ML estimates for real and hypothetical materials (not first-principles results).

ML-rev-vdW-DF2 predicts that GeTe₂Cl₆ [P1̄] has a D_calc of 3.3 g cm⁻³. ML-r²SCAN+rVV10 with HSE06 band edges predicts that tetragonal Ba₂SnO₄(001) on tetragonal Ga₂Te₅(100), fit 2 has a conduction band step from Ga₂Te₅ to Ba₂SnO₄ of 3.3 eV. ML-r²SCAN predicts that CsBi [Cmcm] has a colour parameter L* of 65. ML-r²SCAN predicts that VB₃Ir₃ [R3̄m] has a phonon free energy Fph(50 K) of 61 meV per atom. ML-r²SCAN predicts that Ag2GeS3 [Cc] has a largest longitudinal piezoelectric charge coefficient of 12 pC/N. ML-r²SCAN predicts that LaRh6GeSn3 [P-6m2] has an rms Fermi velocity ⟨v_F²⟩^(1/2) of 4.0 ×10⁵ m/s. ML-r²SCAN gives Y₃NiGe₂ [C222₁] a cohesive energy of 5.0 eV/atom. ML-r²SCAN predicts that La2SnGe [P4/mmm] has a compressional wave velocity of 3.8 km/s. ML-r²SCAN gives Sr2Zn2GaAsIr4 [P21/c] a C13 of 89 GPa. ML-r²SCAN predicts that Pr(HCO₂)₃ [R3m] has a max. shear d coefficient of 11 pC/N. ML-HSE predicts that AsOF [P2₁/c] has an estimated Eg (direct) of 5.5 eV. ML-r²SCAN gives Y₄InFe₃Co₂Ge₇ [Pm] a K/G of 1.8. ML-r²SCAN + spin-orbit coupling predicts that Cs₂BO₂(OH) [Pnma] has a conduction-band spin splitting Δc of 0 meV. ML-r²SCAN predicts that KTbS₂ [R3̄m] has a mean longitudinal optical phonon energy of 36 meV. ML-r²SCAN gives Mo₉Be [P6₃mc] a magnitude of the spin polarisation of the Fermi-level density of states of 2 %. ML-r²SCAN+rVV10 predicts that PbScAgS₃ [P2₁/m] has a V/N of 22 Å³ per atom. ML-r²SCAN+rVV10 predicts that a-(TiO₂)₀.₅₆₁(Nb₂O₅)₀.₂₁₆(Al₂O₃)₀.₁₆₅(Ta₂O₅)₀.₀₅₈ (remark: a learned potential made the glass) has a mean bond length of 1.92 Å. ML-r²SCAN gives In8GaO2 [Immm] a C_abs/V of a small sphere in water (700–1350 nm) of 2.6 μm²/μm³. ML-r²SCAN+rVV10 predicts that Rb₂PoBr₆ [I4/m] has a CB1–CB2 separation of 0.7 eV. ML-r²SCAN+U predicts that Ni₂MnO₃(PO₄) [Cm] has a ΔE to next VB (same spin) of 0.09 eV. ML-r²SCAN predicts that ScRhAg₂B [P4/mmm] has an ε2 at 0.5 eV excluding the intraband (Drude) term of 28. ML-r²SCAN gives InSn₃ [Pm3̄m] a cv at 298 K of 0.21 J/g·K. ML-r²SCAN+rVV10 shifted to the HSE06 gap predicts that Ta3SeAt3Br4 [P3m1] has a threshold energy for direct absorption of 1 per micrometer of 1.4 eV. ML-r²SCAN gives La2Ag2Au [I4/mmm] an rms Fermi velocity ⟨v_F²⟩^(1/2) of 4.9 ×10⁵ m/s.